Surrogate-model predictions for known or invented materials (not calculations).

At the ML-DFT-r2SCAN level, Nd3ScO6 (R-3) (temperature: 300) shows a κL (avg., isotopically pure, 300 K, r2SCAN-BTE) of 8.5 W/(m K).